Machine-learning estimates, not calculations

At the estimated r²SCAN+rVV10 level, P-62m SrAs(10-10) on Pnnm In4Se3(010) shows a work of separation of 0.61 J/m2.
At the estimated r²SCAN+rVV10 level, NdCd(110) deposited on Cu3TaS4(100) (remark: this method failed a lab check: work of separation) shows a work of separation of 1.59 J/m2.
According to estimated r²SCAN+rVV10, Mg(0001) deposited on KMgF3(110) (remark: this method failed a lab check: a work of adhesion's change between two substrates) has a work of separation of 0.53 J/m2.
According to estimated r²SCAN+rVV10, Ni(111) deposited on CaMoO4(001) (remark: this method failed a lab check: a work of adhesion's change between two substrates) has a work of separation of 1.02 J/m2.